crystal  symmetry  functional  result
Zn3Ca2Ga  #123  ML-r2SCAN meta-GGA  interband ε2 (5 eV) 4.34
Os(0001) on SnO2(101) (rutile structure)  -  ML-r²SCAN+rVV10  spacing 1.79 Å
Ba4Mg14Mn3ZnO23  #47  ML-r²SCAN shifted to the HSE06 gap  birefringence at long wavelengths 0.064
DyCoMg  #62  ML-r2SCAN meta-GGA  volume 19.7 Å³/atom